The numbers that follow are not calculations or measurements: all are machine-learned estimates of what the specified method would give. Some random noise has been added.

Entry for one scandium atom in an interstitial position attached to the vacancy-centred Te2V cluster in Si-I (remark: all defects neutral): ML-DFT-HSE06 stepwise interstitial binding energy = 2.3 eV.
For the Nb interstitial neighboring an Al substitutional on Ge in zincblende SiGe (ordered alloy structure), ML-DFT-HSE06 gives the pairing energy (neutral defects, energy released on pairing) as 1.7 eV.
For the binding energy Eb (isolated defects minus complex) for neutral defects of the S_Si–B_i pair in Si (elemental silicon), ML-DFT-HSE06 yields 2.66 eV.
Method: ML-DFT-HSE06; property: binding energy (positive if they attract) (between neutral defects); structure: an interstitial vanadium atom complexed with a Mn substitutional in α-Ge; value: 2.9 eV.
Our ML-DFT-HSE06 estimate of the total association energy (energy released when the vacancy and all dopants come together, all species neutral) for a cluster of two Te and two Bi substituted next to a vacancy in Ge is about 7.8 eV.
The ML-DFT-HSE06 prediction for the pair binding energy (neutral defects, energy released on pairing) of the W_Ge-Cuᵢ associate in zincblende GeSi (ordered mixed crystal) is 2.22 eV.
At the ML-DFT-HSE06 level, the total cluster binding energy for a complex of one vacancy and two Se and two Bi on adjoining lattice sites in diamond-cubic germanium (remark: all defects neutral) is about 7.59 eV.
What does ML-DFT-HSE06 give for the complex binding energy for neutral pair from neutral constituents (positive = bound) of an interstitial Cu atom adjacent to an interstitial Hf atom in α-Ge? 0.90 eV.
Question: For α-Ge containing an interstitial tantalum atom attached to the vacancy-centred Mg4V cluster, what is the trapping energy (energy released when the neutral cluster binds one more neutral interstitial) in ML-DFT-HSE06? Answer: 2.54 eV.
